Estimated by a model fitted to DFT

| formula | symmetry | system | theory | association energy (isolated defects minus complex) for (Cd$_\text{Hf}$-vanadium$_\text{i}$)$^{×}$ formed from Cd$_\text{Hf}$′′ + vanadium$_\text{i}^{••}$ [eV] |
|---|---|---|---|---|
| monoclinic HfO2 | P21/c | Cd on Hf's site next to interstitial vanadium (V, which isn't a vacancy) | ML-estimated HSE | 1.66 |